Approximate values from a learned model (not calculations).

When the (010) face of monoclinic La<sub>2</sub>BeMnO<sub>6</sub> (P2<sub>1</sub>/c, No. 14) (from the bulk band edges) is calculated with ML-r²SCAN+U, the ionization energy is 6.38 eV.
When the (100) face of orthorhombic BaSrMgAsP (Cmc2<sub>1</sub>, No. 36) (from the bulk band edges) is calculated with ML-r²SCAN+rVV10, the ionization energy is 3.80 eV.
We ran ML-DFT-r2SCAN on the (100) surface of Al(SO4)F (C2/c) (from the bulk band edges) and found that its ionization energy is 10.19 eV.
When the (20-1) face of monoclinic Cd<sub>4</sub>(Sn<sub>2</sub>S<sub>6</sub>)<sub>3</sub> (C2/m, No. 12) (from the bulk band edges) is calculated with ML-DFT-HSE06, the ionization energy is 6.36 eV.
When the (010) face of monoclinic SrCoSi<sub>2</sub>O<sub>6</sub> (C2/c, No. 15) (from the bulk band edges) is calculated with ML-DFT-HSE06, the ionization energy is 6.72 eV.
When the (001) surface of CaCuPtO4 (Imma) (from the bulk band edges) is calculated with ML-r²SCAN+U, the ionization energy is 4.71 eV.
When the (10-11) face of rhombohedral CaIn<sub>2</sub>As<sub>2</sub> (R-3m, No. 166) (from the bulk band edges) is calculated with ML-r²SCAN+rVV10, the ionization energy is 3.25 eV.
When the (001) face of triclinic Nd<sub>3</sub>BiO<sub>7</sub> (P-1, No. 2) (from the bulk band edges) is calculated with ML-DFT-r2SCAN (remark: 4f levels left out), the ionization energy is 5.53 eV.
When the (0001) face of trigonal HgScIO<sub>6</sub> (P-31c, No. 163) (from the bulk band edges) is calculated with ML-DFT-HSE06, the ionization energy is 8.12 eV.
When the (010) surface of Gd3GaO6 (Cmc21) (from the bulk band edges) is calculated with ML-DFT-r2SCAN, the ionization energy is 6.56 eV.
We ran ML-DFT-r2SCAN on the (100) face of tetragonal BaScS<sub>2</sub>F (P4/nmm, No. 129) (from the bulk band edges) and found that its ionization energy is 5.32 eV.
When the (100) surface of AlS2 (Pnma) (from the bulk band edges) is calculated with ML-DFT-HSE06, the ionization energy is 6.92 eV.
When the (10-13) surface of PtS2 (P-3m1) (from the bulk band edges) is calculated with ML-DFT-HSE06, the ionization energy is 6.29 eV.
When the (100) surface of CaZn2SnSe2S2 (P-1) (from the bulk band edges) is calculated with ML-r²SCAN+rVV10, the ionization energy is 4.88 eV.
When the (010) face of orthorhombic Cu<sub>2</sub>HfSnS<sub>4</sub> (Pmn2<sub>1</sub>, No. 31) (from the bulk band edges) is calculated with ML-DFT-r2SCAN, the ionization energy is 5.14 eV.
We ran ML-r²SCAN+U on the (100) surface of CaMn2Al2GaCu2O11 (Ima2) (from the bulk band edges) and found that its ionization energy is 5.44 eV.
We ran ML-DFT-HSE06 on the (110) surface of TlGaCl4 (I-42d) (from the bulk band edges) and found that its ionization energy is 8.24 eV.
We ran ML-DFT-r2SCAN on the (100) surface of Sr2MgSi2O7 (P-421m) (from the bulk band edges) and found that its ionization energy is 7.37 eV.
When the (102) surface of C10H9BrN4S (P-1) (from the bulk band edges) is calculated with ML-DFT-HSE06, the ionization energy is 6.08 eV.
When the (100) face of triclinic MgFeAlCr<sub>3</sub>O<sub>8</sub> (P1, No. 1) (from the bulk band edges) is calculated with ML-DFT-HSE06, the ionization energy is 5.13 eV.
When the (001) surface of Sr(OH)I (Pnma) (from the bulk band edges) is calculated with ML-DFT-HSE06, the ionization energy is 6.74 eV.
When the (001) face of monoclinic Ba<sub>8</sub>PtSi<sub>2</sub>O<sub>14</sub> (C2, No. 5) (from the bulk band edges) is calculated with ML-DFT-HSE06, the ionization energy is 3.66 eV.
When the (001) face of tetragonal CuKGa<sub>4</sub>Se<sub>8</sub> (P-42m, No. 111) (from the bulk band edges) is calculated with ML-r²SCAN+rVV10, the ionization energy is 3.53 eV.
When the (20-25) face of rhombohedral Ba<sub>4</sub>Ir<sub>3</sub>NbO<sub>12</sub> (R-3m, No. 166) (from the bulk band edges) is calculated with ML-DFT-r2SCAN, the ionization energy is 3.82 eV.